Formula  Symmetry  Theory  Zero point energy [meV/atom]
monoclinic In2CuO4  P2_1/c  ML-r2SCAN meta-GGA  60.1
rhombohedral LiCa3OsO6  R-3c  ML-r2SCAN meta-GGA  59.9
LaY3O6  P21/m  ML-r²SCAN+rVV10  56.4
monoclinic Na2Sr2UO2S4  C2  ML-r2SCAN meta-GGA  38.2
monoclinic Ba5Pt2O9  Pc  ML-r2SCAN meta-GGA  49.5
ThPdZrO6  P-31c  ML-r2SCAN meta-GGA  64.5
rhombohedral Ca3Bi(BO3)3  R-3  ML-r2SCAN meta-GGA  87
hexagonal Cs2CuSn  P6_3/mmc  ML-r2SCAN meta-GGA  13.9
tetragonal Tm5Sb3  I4/mmm  ML-r2SCAN meta-GGA  18.9
Si6PdSe5  C2/m  ML-r²SCAN+rVV10  40.9
orthorhombic Ra3Ti2O7  Fmm2  ML-r2SCAN meta-GGA  52.7
MgGe3  I4/mmm  ML-r2SCAN meta-GGA  26.6
orthorhombic Li5NI2  Immm  ML-r2SCAN meta-GGA  50.6
monoclinic Sr3ZnCoO6  C2/c  ML-r2SCAN meta-GGA  55.3
monoclinic MgTiGa3Cu4O14  Pc  ML-r²SCAN+U  71.4
orthorhombic TiSeO4  Pnma  ML-r²SCAN+U  70.9